amorphous Ge58Sb4Se21Te17
functional: ML-r2SCAN+rVV10
remark: a learned potential made the glass
material density: 5.20 g/cm^3

amorphous Nb-Ge-O (cation ratio Nb:Ge = 76:24)
functional: ML-r2SCAN+rVV10
remark: a learned potential made the glass
material density: 4.02 g/cm^3

amorphous SiBAlZrON (23.4 at.% Si, 10.9 at.% B, 5.8 at.% Al, 1.7 at.% Zr, 24.5 at.% O and 33.8 at.% N)
functional: ML-r2SCAN+rVV10
remark: a learned potential made the glass
material density: 2.80 g/cm^3

amorphous SiMgON (33.3 at.% Si, 7.8 at.% Mg, 27.7 at.% O and 31.2 at.% N)
functional: ML-r2SCAN+rVV10
remark: a learned potential made the glass
material density: 2.82 g/cm^3

amorphous Se-As-Te-Hf (27 at.% As, 22 at.% Te and 19 at.% Hf, balance Se)
functional: ML-r2SCAN+rVV10
remark: a learned potential made the glass
material density: 6.21 g/cm^3

amorphous lanthanum tellurium gallium titanium oxide (La0.51Te0.38Ga0.06Ti0.05O1.715)
functional: ML-r2SCAN+rVV10
remark: a learned potential made the glass
material density: 5.72 g/cm^3

amorphous AlBON (34.3 at.% Al, 8.6 at.% B, 42.9 at.% O and 14.3 at.% N)
functional: ML-r2SCAN+rVV10
remark: a learned potential made the glass
material density: 2.93 g/cm^3

amorphous Li41Pd29Al30 oxynitride with 13% N
functional: ML-r2SCAN+rVV10
remark: a learned potential made the glass
material density: 4.01 g/cm^3